Surrogate-model predictions

Task: estimate the estimated HSE06 result for lithium replacing a hafnium atom paired with an Y_Hf substitution in HfO2 (Pca21) (remark: shallow levels aren't counted).
Answer: -2/-4 level relative to the VBM 2.01 eV

Q: What does ML-estimated HSE06 give for Ca on Ti's site next to interstitial O in rutile TiO2?
A: The binding energy for Ca_Ti(-2) + O_i(+2) → Ca_Ti–O_i(0) is 0.67 eV.

Q: What does ML-estimated HSE06 give for Ag at an Al site next to a Mg atom occupying an Al site in 2H-AlN (remark: shallow levels aren't counted)?
A: The position of the 0/-1 level above the VBM is 0.87 eV.

Task: estimate the estimated HSE06 result for the nearest-neighbour configuration of Cl on the O sublattice and Si at a site normally held by Ge in quartz-type GeO2.
Answer: binding energy (positive if they attract) (between neutral defects) -0.19 eV

Q: What does surrogate HSE06 give for a complex of substitutional C on the O site and Lu occupying one In site at nearest-neighbour separation in bixbyite In2O3 (remark: shallow levels aren't counted)?
A: The transition level above valence band (+6/+4) is 1.43 eV.

Task: estimate the ML-estimated HSE06 result for the Al_C-Se_C complex in cubic diamond (C) (remark: shallow levels aren't counted).
Answer: transition level above valence band (+1/0) 3.99 eV

Task: estimate the surrogate HSE06 result for Ca on Ga's site next to interstitial Na in beta-Ga2O3 (C2/m).
Answer: fixed-charge binding energy (q = 0) 0.58 eV

Q: What does ML-predicted HSE06 give for the Na_Ga substitutional defect directly beside Re at a site normally held by Zn in InGaZnO4 (P2/m) (an ordered alloy) (remark: shallow levels aren't counted)?
A: The transition level below conduction band (+3/+2) is 2.96 eV.

Q: What does ML-estimated HSE06 give for the first-neighbour pair formed by W occupying one Hf site and Be substituting for Hf in zircon-type HfSiO4 (remark: shallow levels aren't counted)?
A: The -1/-2 level, VBM-referenced is 4.34 eV.

Task: estimate the ML-predicted HSE06 result for Se occupying one P site in the first coordination shell of one F atom in an interstitial position in zinc-blende GaP.
Answer: binding energy (positive if they attract) (Fermi level at mid-gap) 0.52 eV

Q: What does ML-estimated HSE06 give for the C_i defect next to a single La atom replacing Al in α-Al2O3?
A: The binding energy for E_F pinned at mid-gap is 0.54 eV.

Task: estimate the estimated HSE06 result for the Cl_As-V_As pair in the +3 charge state in AlAs (F-43m) (zinc-blende).
Answer: migration enthalpy 2.4 eV

Q: What does estimated HSE06 give for the S_Ge-Li_i pair in diamond-cubic Ge (Fd-3m) (remark: shallow levels aren't counted)?
A: The ε(+1/-1) − E_V is 0.73 eV.

Task: estimate the ML-estimated HSE06 result for a single As atom replacing C in the first coordination shell of one C atom in an interstitial position in 4H-SiC (P63mc) (remark: shallow levels aren't counted).
Answer: transition level below conduction band (+1/0) 1.1 eV

Task: estimate the ML-HSE06 result for the Al_Y-S_O complex in cubic Y2O3 (Ia-3).
Answer: binding energy associated with Al_Y(0) + S_O(0) → Al_Y–S_O(0) 1.15 eV

Q: What does ML-predicted HSE06 give for the first-neighbour pair formed by Hf substituting for Ga and an interstitial C atom in CuAu-type InGaAs2 (an ordered alloy)?
A: The binding energy at E_F = mid-gap is 0.42 eV.

Task: estimate the ML-predicted HSE06 result for the F_N-P_Ga complex in wurtzite GaN.
Answer: E_B (neutral) 1.6 eV

Q: What does ML-predicted HSE06 give for an extra C atom between lattice sites paired with an extra La atom between lattice sites at nearest-neighbour distance in hexagonal La2O3 (P-3m1)?
A: The reaction energy gain for C_i(-2) + La_i(-1) → C_i–La_i(-3) is 0.91 eV.

Q: What does ML-HSE06 give for a single Si atom replacing Zr and Na occupying one Zr site on neighbouring sites in HfZrO4 (Pc) (an ordered alloy)?
A: The binding energy (positive if they attract) (Na_Zr(-1) + Si_Zr(+1) → Na_Zr–Si_Zr(0)) is 1.25 eV.

Task: estimate the surrogate HSE06 result for Fe at an interstitial site adjacent to vanadium at an interstitial site in Si.
Answer: complex binding energy for Fe$_\text{i}^{×}$ + vanadium$_\text{i}^{•}$ → (Fe$_\text{i}$–vanadium$_\text{i}$)$^{•}$ (positive means attraction) 0.66 eV

Q: What does ML-predicted HSE06 give for a nearest-neighbor pair of a Cl_i interstitial and boron replacing an indium atom in cubic InP (F-43m)?
A: The binding energy when E_F lies at the conduction band's bottom is 0.36 eV.

Task: estimate the ML-estimated HSE06 result for the Zn_Sn-H_i pair in litharge-type SnO.
Answer: pair binding energy for a Fermi level at mid-gap 0.69 eV

Q: What does surrogate HSE06 give for an Y atom occupying a Be site beside F at an O site in α-BeO (remark: shallow levels aren't counted)?
A: The ε(-2/-3) referenced to the valence band edge is 9.41 eV.

Task: estimate the surrogate HSE06 result for the F_i-N_i pair in wurtzite ZnO.
Answer: fixed-charge binding energy (q = -1) 0.56 eV